Surrogate-model predictions

Calculations on La on Hf's site next to a vacancy of Zr in Hf0.5Zr0.5O2 in hafnia's polar orthorhombic form, with Hf and Zr in alternate (001) planes with ML-estimated HSE06 (remark: shallow levels aren't counted) yield a transition level for -3/-5 relative to the VBM of 2.28 eV. With surrogate HSE06, we obtain for the F_C-Sb_C complex in diamond (remark: shallow levels aren't counted) a E(+2/+1) − E_VBM of 0.72 eV. Calculations on Mn substituting for Al next to C substituting for N in wurtzite AlN (P63mc) with surrogate HSE06 (remark: shallow levels aren't counted) yield a +1/0 charge-state transition energy above the VBM of 1.67 eV. Calculations on Cl on O's site next to interstitial H in rock-salt MgO with ML-predicted HSE06 (remark: shallow levels aren't counted) yield a ε(+2/0) referenced to the valence band edge of 4.4 eV. Calculations on one H atom in an interstitial position and the S-on-Si substitution on neighbouring sites in β-SiC with ML-estimated HSE06 (remark: shallow levels aren't counted) yield a (+1/0) level measured from the valence band maximum of 2.19 eV. With surrogate HSE06, we obtain for the Sc_Hf-Si_Hf pair in monoclinic HfO2 (P21/c) (remark: shallow levels aren't counted) a E(+1/0) − E_VBM of 0.5 eV. Calculations on a complex of substitutional Ca on the Si sublattice and the Si vacancy in α-quartz SiO2 with ML-predicted HSE06 (remark: shallow levels aren't counted) yield a (-4/-6) level measured from the valence band maximum of 6.42 eV.